Rough figures, taken from calculations and perturbed at random.

For largely disordered CrSr on amorphous ZrO2 with 4.5 O/nm² between them (remark: a learned potential made the glass), approximate DFT (r2SCAN) gives the rigid work of separation as 2.98 J m-2.
For reference, the approximate hybrid DFT (HSE06) metastable (−/0) acceptor level above the valence band for an Al_{Hf}-Fᵢ pair in baddeleyite-type hafnium(IV) oxide (remark: Al_Hf–F_i(0) can rearrange into a lower defect; Al_Hf–F_i can rearrange into a lower defect) is about 2.41 eV.
What does approximate DFT (r2SCAN) give for the energy barrier for three-dimensional migration of migration of the Na_{Zn}–V_{Zn} pair in zinc-blende ZnSe (F4̄3m, cubic, charge state -3) (remark: The guest and the vacancy have formal charges of one sign, so they may repel, and be kept together only by the definition; In r2SCAN a form with the empty site further from the guest, or the host further rearranged, lies up to 0.2 eV below the lowest compact form; The r2SCAN search in 128 sites also met a path whose top is at only about 1.0 eV)? 0.98 eV.
The approximate hybrid DFT (HSE06) value of the metastable (3+/4+) transition level above the valence band for a N_{O}-W_{In} pair in monoclinic indium gallium zinc oxide (InGaZnO₄) (P2/m, monoclinic, modeled as an ordered alloy) is 2.30 eV.
Note that the approximate DFT (r2SCAN) monovacancy formation energy for migration of the Cr_{Cu}–V_{Cu} pair in fcc copper (Fm3̄m, cubic) is 1.3 eV.
For the band offset VBM(MoTeSe) − VBM(WSTe) for WSTe on MoTeSe (remark: this method failed a lab check: barrier for holes), the approximate r²SCAN+rVV10 with HSE06 band edges value is -1.03 eV.
Entry for a vertical ZrSe₂/PtTeS heterostructure of monolayers (remark: this method failed a lab check: barrier for holes): approximate r²SCAN+rVV10 with HSE06 band edges band offset VBM(PtTeS) − VBM(ZrSe₂) = -0.5 eV.
Approximate DFT (r2SCAN) energy of the lowest-lying structure found with net charge -1 and pair distance 4.56 Å, referenced to the closest pair for a Nb_{Zr}-Sr_{Zr} pair in monoclinic zirconium(IV) oxide (P2₁/c, monoclinic): about 0.42 eV.
Q: What is the approximate r²SCAN (Ansatz, grain ang: 14, mesh ang: 32, relaxed ang: 10) GB segregation energy E_seg per defect for the cobalt Σ19(331) boundary with F incorporated interstitially at position no. 1? A: -2.40 eV.
Within the approximate hybrid DFT (HSE06) approximation, the band offset CBM(In₀.₅Al₀.₅As) − CBM(In₀.₅Ga₀.₅As) for the In₀.₅Al₀.₅As-on-In₀.₅Ga₀.₅As(001) heterointerface takes the value 0.5 eV.
We consider rhombohedral Al₂O₃ (011̄2) on monoclinic MnPS₃ (001), for which the approximate r²SCAN+rVV10 with HSE06 band edges band offset VBM(Al₂O₃) − VBM(MnPS₃) is about -1.01 eV.
At the approximate DFT (r2SCAN) level, the (2−/−) double acceptor level above the valence band for Hf on Si's site next to a vacancy of O in α-quartz SiO2 (P3221) (remark: at or just beyond a band edge in HSE06) is 7.11 eV.
Density functional theory with approximate hybrid DFT (HSE06) puts the E_mig within the (0 0 1) plane for migration of the P interstitial in wurtzite beryllium monoxide (P6₃mc, hexagonal, charge state +5) (remark: In r2SCAN another form that isn't compact lies up to 0.1 eV below the one that the barrier counts from) at 3.09 eV.
Here the band offset VBM(Bi₂Te₃) − VBM(PbBi₂Te₄) for a vertical PbBi₂Te₄/Bi₂Te₃ heterostructure of monolayers (remark: this method failed a lab check: barrier for holes) is given by approximate r²SCAN+rVV10 with HSE06 band edges as about -0.07 eV.
The approximate DFT (r2SCAN) functional places the impurity energy in bulk germanium relative to bulk silicon for the Cl interstitial at the interface between Ge and the Si(111) substrate (1.95×10¹⁴ cm⁻²) (remark: another sort of site lies lower) at about -0.27 eV.
The approximate r²SCAN+rVV10 value of the unrelaxed W_sep for the monolayer WSSe (S side down)/Pt (111) interface is about 1.47 J m-2.
When migration of the Al_{Ag}–V_{Ag} pair in fcc metallic silver (Fm3̄m, cubic) is treated with approximate DFT (r2SCAN), the activation energy for diffusion is 2.0 eV.
Property: binding energy of the complex for neutral pair from neutral constituents (isolated defects minus complex); system: an Al_{Si}-V_{N} pair in β-trisilicon tetranitride; approximate hybrid DFT (HSE06) value: 3.7 eV.
